All results below come from a machine-learned surrogate that estimates what the named method would give; none is a calculation or measurement. Some random noise has been added.

Density functional theory with estimated r²SCAN puts the relaxed work of adhesion for Ni(111) on Ta-terminated TaN(0001) (ε-TaN structure) with H at 10.0 atoms per nm² where the two meet (remark: not checked against measurements) at 3.02 J/m^2.
Note that the estimated r²SCAN+rVV10 relaxed separation work (lower of the values for leaving the impurity on the film or on the substrate) for Pt3Sn(111) in contact with InTaO4(010) (wolframite structure) across an interface containing B at a coverage of 0.20 ML (remark: this method failed a lab check: a work of adhesion's change between two substrates) is 1.80 J/m^2.
The relaxed work of adhesion that estimated r²SCAN assigns to the Cu(111)/Ti2N(111) (anti-rutile structure) junction incorporating 1.1e15 Cr atoms per square centimetre (remark: not checked against measurements) is 3.07 J/m^2.
This section concerns Ir(111) on MoB2(01-12) (rhombohedral MoB2 structure) with S at 1/2 monolayer coverage trapped beneath the film (remark: this method has passed no lab check, and failed one on pairs that react), whose impurity-modified work of separation in estimated r²SCAN+rVV10 is 0.95 J/m^2.
In this work, the work of separation (relaxed, with the impurity staying on whichever surface gives the lower energy) for an overlayer of Ag(111) on N-terminated Ta2N(11-21) (ε-Fe2N structure) with H at a coverage of 0.60 ML at the buried interface (remark: not checked against measurements) at the estimated r²SCAN level is about 0.91 J/m^2.
[estimated r²SCAN+rVV10] The work of separation (relaxed separated slabs minus the joined interface, per unit area, with the impurity on its preferred side) for a layer of V(110) on a substrate of TiO2(100) (rutile structure) with S at a dose of 6.2e14 cm^-2 sandwiched between them (remark: this method failed a lab check: a work of adhesion's change between two substrates) is 0.9 J/m^2.
Note that the estimated r²SCAN+rVV10 relaxed film-substrate work of separation for the Sb(0001)/ZrO2-terminated BaZrO3(001) (cubic perovskite structure) interface after the addition of 5.3e14 Cl atoms per square centimetre (remark: this method failed a lab check: a work of adhesion's change between two substrates) is 0.5 J/m^2.
